Estimates, from a fitted model

Columns: ML-estimated thermal conductivity [W/(m K)]; ML-estimated bulk modulus [GPa]; ML-estimated formation enthalpy [eV/atom]; ML-estimated melting point [kelvins]
intermetallic YbAg2Sn = 25.8 75 -0.42 1197
Cs2BeBr4 = 0.55 12.5 -1.83 753
Ge2 Mn3 Te6 (space group P-31c, trigonal) = 1.50 29.1 -0.34 950
chromium arsenide CrAs2 = 6.4 121 -0.22 1324
LaSmTe = 7.5 54 -1.30 1894
ScSbO = 17.8 77 -2.27 1610
silver germanide Ag0.7Ge0.3 = 30.2 93 0.06 815
barium cobalt oxide BaCo7O12 = 5.6 172 -1.48 1641
Cs9Nd2Cl15 = 0.53 16.1 -2.43 1072
Sr2MnO2Cu1.3Ca0.2S2 = 1.83 77 -2.04 1582
B0.8Al0.2P = 90 147 -0.53 2092
silver scandium selenide AgScSe2 = 1.08 61 -1.24 1408
Fe1.97Mg0.03SiO4 = 2.97 142 -2.21 1615
potassium iron oxide K3Fe5O9 = 5.3 75 -1.79 1493
AlInSe3 = 0.93 33.9 -0.89 1190
strontium hafnium antimonide SrHfSb = 7.5 57 -0.80 2029
Ag0.6Na0.4SbSe2 = 0.476 32.6 -0.38 814
tantalum chloride Ta3Cl7 = 2.86 29.7 -1.40 977
zirconium yttrium oxide Zr0.86Y0.14O1.926 = 2.25 179 -3.78 2295
cesium thallium silver selenide Cs0.4Tl0.6AgSe (space group Pnma, orthorhombic) = 0.237 28.9 -0.47 915
Sr2Tl2S5 = 0.76 36.1 -1.17 1075
VOsSb = 10.7 159 -0.21 1786
lithium cerium bromide Li3CeBr6 = 0.76 22.4 -1.98 810
Bi1 Br12 Cl3 Se3 = 0.440 11.1 -0.41 452
Mn2 O14 Pr3 Sb3 (space group R-3m, rhombohedral) = 3.16 165 -2.56 1859
Ba2AlCu2S5 = 0.84 56 -1.51 1428
mercury cadmium telluride Hg0.86Cd0.14Te = 0.85 43.1 -0.20 919
Ca0.5746Zn0.4334Mg0.984Fe0.005Mn0.003C2O6 = 3.97 106 -2.22 1224
Cr1 S4 Sb1 = 2.43 37.0 -0.51 1007
cesium lithium iodide CsLi2I3 = 0.58 14.3 -1.55 756
Ge1 K4 Te4 = 0.75 13.5 -0.94 899
barium calcium bromide BaCa2Br6 = 0.76 22.2 -2.42 949